Values estimated by a neural network for possibly hypothetical materials:

When Sr3Rh2Sb4 [P21] is calculated with ML-r2SCAN+rVV10, the CIELAB lightness L* is 72.
When rhombohedral Yb2Zn15Al2 [R-3m, No. 166] is calculated with ML-r2SCAN meta-GGA, the CIELAB lightness L* is 86.
We ran ML-r2SCAN meta-GGA on monoclinic Sc2PtAu6 [C2/m, No. 12] and found that its CIELAB lightness L* is 76.
We ran ML-r2SCAN meta-GGA on orthorhombic W2Ru3B5 [Imm2, No. 44] and found that its CIELAB lightness L* is 79.